compound & symmetry & theory & remark & result \\
\hline
Mg3Ga4 & R-3 & ML-r2SCAN meta-GGA & - & formation energy -0.06 eV per atom \\
LaNi2SnGe & P4/nmm & ML-r2SCAN meta-GGA & - & predicted bandgap energy 0.00 eV \\
Na2Ca3Cl8 & R-3m & ML-DFT (PBEsol) & - & compression modulus 18.1 GPa \\
Cu(001) on CaTiO3(100) (orthorhombic perovskite structure) & - & ML-r²SCAN+rVV10 & this method failed a lab check & work of separation (WoS) 1.05 J/m2 \\